## (001)-oriented TaIrO$_{4}$ surface (I4$_{1}$md)
ML-r2SCAN results
surface energy: 1.67 J/m²

## AgZr$_{6}$Sb$_{2}$ (P$\bar{6}$2m)
ML-r2SCAN results
formation energy: -0.51 eV per atom

## Ca5Mg3GeP8 (Cc), (010) surface
ML-r2SCAN results
surface energy: 0.88 J/m²

## InAs/In$_{0.75}$Al$_{0.0625}$Ga$_{0.1875}$As$_{0.375}$Sb$_{0.625}$ interface, (001) orientation, at the in-plane lattice constant of In$_{0.625}$Ga$_{0.375}$As$_{0.5625}$Sb$_{0.4375}$
ML-HSE06 + spin-orbit coupling results
remark: this method failed a lab check
hole barrier from the first layer into the second: -0.50 eV

## amorphous SiO$_{2}$-La$_{2}$O$_{3}$-Al$_{2}$O$_{3}$-TiO$_{2}$ (molar ratio 62.7:24.2:6.5:6.5)
an ML model of a learned potential results
density: 4.04 g/cm³

## GaAs0.25P0.75/InAs on GaAs(001)
ML-HSE06 + spin-orbit coupling results
remark: this method failed a lab check
hole barrier from the first layer into the second: -0.54 eV

## AlNiGe$_{2}$ (Pnma), Ge interstitial migration, path: the easiest
ML-r2SCAN on a learned potential's paths results
migration barrier: 0.29 eV

## NiSi$_{2}$(110)/HgF$_{2}$(110) interface
ML-r2SCAN+rVV10 results
remark: this method failed a lab check
work of separation: 2.61 J/m²